These calculated values have been blurred a little, so none is exact

Within approximate HSE06, S on interstitial sites in charge state 0 in θ-Al2O3 is found to have a migration enthalpy (along [0 1 0]) of 0.16 eV.
Within approximate HSE06, yttrium at a hafnium site paired with yttrium in place of one hafnium atom in monoclinic HfO2 (P21/c) is found to have a defect-pair binding energy for Y_Hf(0) + Y_Hf(0) → Y_Hf–Y_Hf(0) of 0.49 eV.